Read every value below as a machine-learned estimate of what the stated method would give, not as a calculation or measurement. Some random noise has been added.

The ML-estimated HSE06 data give the binding energy (neutral pair relative to its separate neutral parts, positive if bound) for one Y atom in place of a host Zn atom as a nearest neighbour of a single Te vacancy in ZnTe as 0.7 eV.
According to ML-estimated HSE06, the binding energy (cost of moving the two defects far apart, all species neutral) for one Fe atom in place of a host Si atom adjacent to interstitial Ni in SiGe, ordered as zinc blende (the real alloy is random) equals 1.80 eV.
For reference, the ML-estimated HSE06 neutral-state binding energy for one Pt atom in place of a host Ge atom and the Co_i defect in adjacent positions in the SiGe, ordered as zinc blende (the real alloy is random) lattice is 1.4 eV.
The short answer is that the ML-estimated HSE06 defect-defect binding energy for a pair of adjacent defects in SiGe comprising P on the Si sublattice and a single Zr atom replacing Ge (remark: all defects neutral) is about 1.2 eV.
Evaluating the pair binding strength (energy by which the neutral pair lies below its separate neutral constituents) for a single Cl interstitial with the Cu-on-Ge substitution as its nearest neighbour in germanium with ML-estimated HSE06 gives about 1.5 eV.
The table lists the ML-estimated r2SCAN interface segregation energy (referenced to the dopant inside the semiconductor, negative if the best interface site attracts it) for Bi substituting for Ge placed at the NbPtSi-on-Ge(001) interface (remark: an idealized interface) as -1.9 eV.
If you need the dopant segregation energy for a single Hf interstitial at the SiGe(001) face beneath a layer of VIr (remark: an idealized interface), ML-estimated r2SCAN gives -3.27 eV.
Turning to an interstitial Co atom trapped by a vacancy with three N on neighbouring lattice sites in silicon, the ML-estimated HSE06 sequential binding energy (energy with which the preformed neutral cluster holds one further neutral interstitial) amounts to 0.87 eV.
If you need the interstitial trapping energy (energy before capture minus energy after, neutral charge states throughout) for the Ga2V cluster in Si with one Cr atom in an interstitial position attached, ML-estimated HSE06 gives 2.6 eV.
The ML-estimated r2SCAN number for the segregation energy (best interface site versus semiconductor bulk, negative values favour pile-up) of one Cl atom in an interstitial position at the Mo3P/Si(111) interface (remark: an idealized interface) is -1.5 eV.
For a system consisting of the NiAl(110)/N-ended TaN(10-12) (tungsten carbide structure) interface after the addition of Cl at 0.42 monolayer coverage (remark: this method has passed no lab check, and failed one on pairs that react), the ML-estimated r2SCAN+rVV10 relaxed separation energy per unit area is 0.67 J/m2.
The ML-estimated HSE06 number for the defect binding energy (pair and separate parts all uncharged, positive means bound) of a complex of substitutional Ag on the Si site and substitutional C at nearest-neighbour separation in Si is 0.83 eV.
In the ML-estimated r2SCAN description of the H interstitial at an interface site in the amorphous Zn0.7Zr0.3O1.3/Si(001) stack (remark: an idealized interface; a learned potential made the glass), the energy of segregation (dopant at the optimal interface site minus dopant in the semiconductor) is -0.5 eV.
In the ML-estimated r2SCAN description of a single Mg atom replacing Si at an interface site in the Li (bcc)/Si(001) stack (remark: an idealized interface), the dopant segregation energy (positive if the dopant prefers the semiconductor interior to every interface site) is about -2.96 eV.
Modelling a vacancy decorated with four Al on adjacent substitutional sites in silicon with interstitial Au attached (remark: all defects neutral) with ML-estimated HSE06, one finds that the interstitial-to-cluster binding energy is 3.9 eV.
Our ML-estimated HSE06 estimate of the pairwise binding energy for a complex of one Ni atom in place of a host Si atom and Mg substituting for Si at nearest-neighbour separation in SiGe, ordered as zinc blende (the real alloy is random) (remark: all defects neutral) is 0.0 eV.
The short answer is that the ML-estimated r2SCAN dopant segregation energy (best interface site relative to the semiconductor interior, negative if the interface is preferred) for interstitial Nb at an interface site in the Hf3Ge2/Si(001) stack (remark: an idealized interface) is about -2.20 eV.
